About these data: all values are estimated by a machine-learned model of the named method and are neither calculated nor measured. Some random noise has been added.

Applied to interstitial Li at an interface site in the Ni2Ge/Si(110) stack (remark: an idealized interface), surrogate r2SCAN gives the best-site segregation energy (interface minus semiconductor interior) as -0.6 eV.
The surrogate r2SCAN functional places the dopant segregation energy for a single Pd interstitial at the interface that SiGe(110) forms with NiGe (MnP type) (remark: an idealized interface) at -1.7 eV.
We consider Ag at an interstitial site at the plane of contact between PtIn2 and Ge(001) (remark: an idealized interface), for which the surrogate r2SCAN segregation energy is about -1.8 eV.
With surrogate r2SCAN, the interface segregation energy (lowest-energy interface site minus semiconductor bulk site) for the amorphous Ta0.8B0.2O2.3/Si3Ge(001) heterointerface hosting an interstitial Mn atom (remark: an idealized interface; a learned potential made the glass) is about -0.3 eV.
The surrogate r2SCAN number for the segregation energy of the NiSi2 (fluorite type)/Si(110) interface with interstitial Mn (remark: an idealized interface) is about -2.2 eV.
Our surrogate r2SCAN estimate of the minimum segregation energy (interface minus semiconductor interior, at the most favourable site) for the Hf (hcp)/Ge(001) heterointerface hosting the Al interstitial (remark: an idealized interface) is -2.84 eV.
Our surrogate r2SCAN estimate of the solute segregation energy (energy with the dopant at its preferred interface site less that with it in the semiconductor) for a single Mo interstitial placed at the W-on-Si(110) interface (remark: an idealized interface) is about -1.8 eV.
We consider the Nb_i defect placed at the amorphous Ga0.7La0.3O1.5-on-Si(001) interface (remark: an idealized interface; a learned potential made the glass), for which the surrogate r2SCAN segregation energy (dopant energy at the best interface site minus that inside the semiconductor) is 0.2 eV.
Applied to a single Sn atom replacing Si at the junction of HfGe (FeB type) and Si(111) (remark: an idealized interface), surrogate r2SCAN gives the interface segregation energy as about -0.7 eV.
We consider the Bi_Si substitutional defect sitting between the Nb3In film and the Si(111) surface (remark: an idealized interface), for which the surrogate r2SCAN minimum segregation energy (interface minus semiconductor interior, at the most favourable site) is about -0.81 eV.
With the surrogate r2SCAN functional, the segregation energy per dopant atom for the Sc_i defect at the boundary between Si(111) and a film of Pd2Ge (remark: an idealized interface) works out to -2.4 eV.
Surrogate r2SCAN interface segregation energy for an interface between Y3Si5 and SiGe(001) containing interstitial Al (remark: an idealized interface): -2.26 eV.
Using surrogate r2SCAN, we find that the segregation energy (final minus initial energy as the dopant leaves the semiconductor interior for the best interface site) for an interface between HfSn and Si(001) containing Ge on a host lattice site (remark: an idealized interface) is -0.2 eV.
Surrogate r2SCAN puts the segregation energy per dopant atom for the AuSn (relaxed from COD 1510301)/Si(110) interface with a substitutional C atom (remark: an idealized interface) at about -0.66 eV.
Density functional theory with surrogate r2SCAN puts the segregation energy (final minus initial energy as the dopant leaves the semiconductor interior for the best interface site) for the P-on-Ge substitution at the NiSi2/Ge(111) interface (remark: an idealized interface) at about -1.23 eV.
In the case of the Sc interstitial at the junction of Zr5Ge3 (Mn5Si3 type) and Si(001) (remark: an idealized interface), the segregation energy from surrogate r2SCAN is about -3.4 eV.
System: a single Zr interstitial at the junction of NiSi2 and SiGe(110) (remark: an idealized interface); functional: surrogate r2SCAN; bulk-to-interface segregation energy: about -2.5 eV.
For Sb substituting for Si at the plane of contact between amorphous Al2Hf2O7 and Si(001) (remark: an idealized interface; a learned potential made the glass), the interfacial segregation energy (energy at the preferred interface site, taking the semiconductor interior as zero) at the surrogate r2SCAN level of theory is -0.4 eV.
